Estimated by a model fitted to DFT

compound, method, remark, work of separation [J/m²]
P63/mmc Hf2S(0001) on Pm-3m YPd3(111), estimated r2SCAN+rVV10, -, 3.76
In (110) (I4/mmm) on top of NaMgF3 (101) (Pnma), estimated r2SCAN+rVV10, this method failed a lab check: work of separation, 0.31
SrZrO3 (001) (Pnma) on top of UO3 (110) (Pm-3m), estimated r2SCAN+rVV10, -, 2.34
Mo2C (010) (Pbcn) on top of LiTl (100) (Pm-3m), estimated r2SCAN+rVV10, -, 2.46
AuBr (001) (P42/ncm) on top of SrSnO3 (010) (Pnma), estimated r2SCAN+rVV10, -, 0.41
NbN (10-10) (P-6m2) on top of BiOF (001) (P4/nmm), estimated r2SCAN+rVV10, this method failed a lab check: work of separation, 0.57
Bi2In4S9 (001) (P21/m) on top of SrN2O6 (110) (Pa-3), estimated r2SCAN+rVV10, -, 0.37
Pt3Ge2 (100) (Pnma) on top of Ti4O5 (101) (I4/m), estimated r2SCAN+rVV10, -, 3.91